Compound  Space group  Functional  Remark  Result
ScTa3Ga4Ag4O15  Pnma  ML-r2SCAN  -  formation energy per atom -2.17 eV atom⁻¹
MgTi2Se3  #194  ML-r2SCAN  -  shear elastic modulus 48.0 GPa
junction between ZnO and Mg0.375Cd0.1875Zn0.4375O on Cd0.0625Zn0.9375O(0001)  -  ML-HSE06 with spin–orbit coupling  this method failed a lab check  conduction band discontinuity ΔEc (positive if higher in the second layer) 0.05 eV
Hf0.82Co0.09Nb0.05P0.04 glass  -  ML-r2SCAN  a learned potential made the glass; the modulus is about 15% above a fully relaxed glass's  elastic modulus 94 GPa